Machine-learning estimates, not calculations

Within ML-HSE06 hybrid DFT, the Li-F pair (Li_Al–Fᵢ) in corundum (Al₂O₃) is found to have an association energy ((Li_Al-Fᵢ) (q = -1) formed from Li_Al (q = -1) + Fᵢ (q = 0), > 0 is attractive) of 1.43 eV.
Within surrogate r2SCAN meta-GGA, Cr migration by the interstitial mechanism in HfO2 (P21/c) (monoclinic, charge +2) is found to have a migration barrier of 2.96 eV.
Within surrogate HSE06 hybrid DFT, the Sr-Cl pair (Sr_Zr–Clᵢ) in zircon-type ZrSiO₄ is found to have an association energy (p-type limit, E_F = E_v, > 0 is attractive) of 0.66 eV.
Within ML-predicted HSE06 hybrid DFT, the Mo-Nb pair (Mo_La–Nb_Al) in rhombohedral perovskite LaAlO₃ (remark: shallow levels aren't counted) is found to have a trap level E_t − E_v (2+/1+) of 3.58 eV.
Within ML-HSE06 hybrid DFT, the Sn-vacancy pair (Sn_Si–V_C) in 4H-SiC (remark: shallow levels aren't counted) is found to have a trap level E_t − E_v (1-/2-) of 2.82 eV.
The Nb-vacancy pair (Nb_Ga–V_Zn) in InGaZnO₄ (P2/m) (ordered arrangement of the alloy atoms) was studied in ML-predicted HSE06 hybrid DFT, where its association energy (n-type limit, E_F = E_c, > 0 is attractive) equals 1.8 eV.
The In-Sn pair (In_Ga–Sn_Ga) in α-GaN was studied in ML-HSE06 hybrid DFT, where its association energy (neutral pair from neutral constituents, > 0 is attractive) equals -0.02 eV.
Within ML-predicted HSE06 hybrid DFT, the Fe-Ga pair (Fe_Mo–Ga_Mo) in 2H-MoS₂ (P6₃/mmc) is found to have an association energy ((Fe_Mo-Ga_Mo) (q = 0) formed from Fe_Mo (q = 0) + Ga_Mo (q = 0), > 0 is attractive) of 0.05 eV.
Within estimated HSE06 hybrid DFT, interstitial Cu next to interstitial H in C (Fd-3m) is found to have an association energy ((Cuᵢ-Hᵢ) (q = +1) formed from Cuᵢ (q = +1) + Hᵢ (q = 0), > 0 is attractive) of 0.64 eV.
Within ML-HSE06 hybrid DFT, the Cu-H pair (Cu_Ti–Hᵢ) in tetragonal SrTiO₃ (remark: shallow levels aren't counted) is found to have a trap depth E_c − E_t (1+/0) of 2.86 eV.
Within estimated r2SCAN meta-GGA, vacancy-mediated As diffusion on the La sublattice in hexagonal La₂O₃ (P3̄m1) (singly negative) is found to have a migration barrier of 2.19 eV.
The Ge-Na pair (Ge_W–Na_W) in 2H-WS₂ was studied in ML-estimated HSE06 hybrid DFT (remark: shallow levels aren't counted), where its trap level E_t − E_v (2-/3-) equals 1.15 eV.
Within surrogate HSE06 hybrid DFT, C on O's site next to interstitial N in monoclinic ZrO2 (P21/c) is found to have an association energy (neutral pair from neutral constituents, > 0 is attractive) of 3.23 eV.
Within estimated HSE06 hybrid DFT, F on Ge's site next to interstitial O in zinc-blende SiGe (F-43m) (an ordered alloy) is found to have an association energy ((F_Ge-Oᵢ) (q = 0) formed from F_Ge (q = 0) + Oᵢ (q = 0), > 0 is attractive) of 1.43 eV.
The C-K pair (C_O–Kᵢ) in α-quartz GeO₂ (P3₁21) was studied in ML-estimated HSE06 hybrid DFT (remark: shallow levels aren't counted), where its trap level E_t − E_v (1+/0) equals 3.27 eV.
Within ML-predicted HSE06 hybrid DFT, the As-Sn pair (As_Si–Sn_Si) in beta-Si₃N₄ (remark: shallow levels aren't counted) is found to have a trap level E_t − E_v (1+/1-) of 3.39 eV.